Surrogate-model predictions

* GaN, vanadium interstitial adjacent to a vanadium interstitial: ML-estimated HSE association energy for Fermi level in the middle of the gap (> 0 is attractive) -0.19 eV
* InGaZnO4 (P2/m), Y on Ga's site next to interstitial Cr, an ordered alloy: ML-predicted HSE06 (remark: shallow levels aren't counted) E(+4/+3) − E_VBM 0.08 eV
* bulk 2H-WS2, Ga_S substitutional defect as a nearest neighbour of substitutional Ti on the W site: ML-HSE06 (remark: shallow levels aren't counted) transition level above valence band (-1/-2) 1.47 eV
* 2H-MoS2 (P63/mmc), interstitial F atom adjacent to the H_i defect: surrogate HSE06 pair binding energy at total charge 0 0.95 eV
* beta-Ga2O3, As on O's site next to Zr on Ga's site: surrogate HSE06 (remark: shallow levels aren't counted) +4/+2 ionization level above the VBM 1.32 eV
* alpha-quartz SiO2 (P3221), Te_O substitutional defect adjacent to Ga on the Si sublattice: ML-HSE06 (remark: shallow levels aren't counted) ε(+3/+1) above the valence band maximum 1.01 eV
* HfSiO4 (I41/amd), mobile interstitial Ge [+2], zircon-type: ML-r2SCAN hopping barrier for long-range diffusion 1.01 eV
* monoclinic HfO2 (P21/c), nearest-neighbour pair of Be substituting for Hf and the H interstitial: ML-estimated HSE06 binding energy (attraction positive) for Be_Hf(0) + H_i(+1) → Be_Hf–H_i(+1) 1.01 eV
* 3C-SiC, N_Si-Sc_Si complex: estimated HSE06 binding energy with pair and constituents neutral 2.62 eV
* C (Fd-3m), N_C-O_C pair: ML-HSE06 binding energy at E_F = mid-gap 2.95 eV
* silicon, Pt atom at an interstitial site in the +2 charge state: ML-estimated HSE06 activation energy for migration 0.8 eV
* Hf0.5Zr0.5O2 in hafnia's polar orthorhombic form, with Hf and Zr in alternate (001) planes, Al on Hf's site next to W on Hf's site: estimated HSE06 binding energy (positive if they attract) (between neutral defects) 2.77 eV
* ZB InP, nearest-neighbour pair of the Ta-on-In substitution and C on the P sublattice: ML-estimated HSE06 (remark: shallow levels aren't counted) transition level above valence band (+1/0) 1.31 eV
* cubic BAs (F-43m), Y at a B site beside a Sr_B substitution: ML-HSE06 binding energy of the neutral pair 0.33 eV
* sinoite (Si2N2O), first-neighbour pair formed by substitutional Sn on the Si site and the Se_N substitutional defect: ML-estimated HSE06 binding energy for all-neutral constituents 1.19 eV
* GeO2 (P3121), interstitial B atom in the 0 charge state, α-quartz: estimated HSE06 migration barrier 1.94 eV
* monoclinic ZrO2 (P21/c), complex of a Ga atom occupying a Zr site and a Cr interstitial: ML-predicted HSE06 (remark: shallow levels aren't counted) thermodynamic +3/+2 level above the valence band 0.28 eV
* α-Al2O3, extra, interstitial Cl atom beside Nb at an Al site: surrogate HSE06 binding energy in the neutral charge state 2.15 eV
* h-BN, nearest-neighbor pair of a Li atom at an interstitial site and interstitial Co: ML-estimated HSE06 fixed-charge binding energy for Co_i(0) + Li_i(-1) → Co_i–Li_i(-1) 1.56 eV
* bixbyite Sc2O3, complex of a beryllium atom at an interstitial site and a F_i interstitial: ML-HSE06 (remark: shallow levels aren't counted) +2/+1 level, VBM-referenced 0.51 eV
* litharge-type SnO, Cu_Sn substitution next to N on the O site: ML-estimated HSE06 binding energy (positive if they attract) (Cu_Sn(0) + N_O(-1) → Cu_Sn–N_O(-1)) 0.27 eV
* zinc-blende GaAs, complex of strontium replacing a gallium atom and zinc at a gallium site: ML-HSE06 complex binding energy for total charge 0 0.41 eV
* bixbyite Y2O3, nearest-neighbor pair of In substituting for Y and substitutional C on the Y sublattice: surrogate HSE06 (remark: shallow levels aren't counted) +2/+1 level relative to the VBM 0.78 eV
* TiO2, interstitially diffusing Zr carrying total charge +2, anatase: estimated HSE06 rate-limiting migration barrier 1.58 eV